ML estimates for possibly hypothetical materials (not simulated directly).

Ca₂Ta₂O₇ [Imma] by ML-DFT (r2SCAN) => Debye temp. 557 K
BaSr₂Mo₃O₁₂ [P1] by ML-DFT (r2SCAN) => mean polar LO phonon energy 41.8 meV
Ca₂GeBi₂S₂O₁₁ [P1̄], hydrogen interstitial by ML-hybrid DFT (HSE06) (remark: further charges may be stable) => Ec − ε(0/-1) 1.18 eV
Mn₃Al₂B₂ [Cmmm] by ML-DFT (r2SCAN) => width of the largest phonon bandgap 103 cm-1
Sc₂MgAlN [P4/mmm] by ML-DFT (r2SCAN) => imaginary part of the dielectric constant due to interband transitions at 2 eV 17.1
Cs₃Ge₃Br₂Cl₉ [R3̄] by ML-r2SCAN+rVV10 shifted to the HSE06 gap => index of refraction at 589 nm for light polarized perpendicular to the c-axis 2.02
Ba4Ga2Te2S5 [P4/mbm] by ML-r2SCAN+rVV10 => conduction-band density-of-states effective mass 1.71 m_0
CdSe [P6₃/mmc] by ML-DD-r2SCANH with spin-orbit coupling => DD-r2SCANH minimum direct gap minus fundamental gap 0.054 eV
C18H15ClN2O2 [P-1] by ML-r2SCAN+rVV10 => C12 9 GPa
Pa₂O₄Te [R3̄m] by ML-r2SCAN with spin–orbit coupling => spin-orbit-induced spin splitting in the valence band 0.00 meV
CsSbO(PO4) [P212121] by ML-r2SCAN+U and HSE06 => highest transverse thin-film piezoelectric coefficient e31,f 0.114 C/m2
Sr₂ScAlO₅ [Ima2] by ML-DFT (r2SCAN) => highest shear-mode piezoelectric charge coefficient 8.8 pC/N
La2AuZn7 [P-4m2] by ML-DFT (r2SCAN) => imaginary part of the dielectric constant due to interband transitions at 0.5 eV 100
Cd3Zn7Cl16 [Pm] by ML-hybrid DFT (HSE06) => estimated Eg^dir 3.25 eV
(110) VH₄BeAsO₄ surface [Pna2₁] by ML-DFT (r2SCAN) => estimated surface band gap 2.44 eV
ScCu2In [P63/mmc] by ML-DFT (r2SCAN) => R at λ = 450 nm 47.8 %
Nd2ZnZrO6 [P21/c] by ML-DFT (r2SCAN) => Young's modulus of elasticity 173 GPa
WMoGaB₂ [Pmmn] by ML-DFT (r2SCAN) => net spin moment 0.000 μB per atom
P63/mmc Ti3Al(0001) on P21/c HfO2(10-1) by ML-r2SCAN+rVV10 with HSE06 band edges (remark: this method failed a lab check) => p-type SBH 4.48 eV
Mg₄Ir₂ZnAl [P6̄m2] by ML-DFT (r2SCAN) => C33 145 GPa
Ti5CuSb2 [I4/mcm] by ML-DFT (r2SCAN) => degree of transport spin polarisation 10 %
Mn₂Cr₈Cu₂Te₁₆S [P1̄] by ML-DFT (r2SCAN) => TD derived from the average phonon frequency 267 K
Y₄Co₄Te₃WO₂₄ [P1̄], at 300 K by ML-r2SCAN+U => κ_lat (c axis) 4.7 W/(m·K)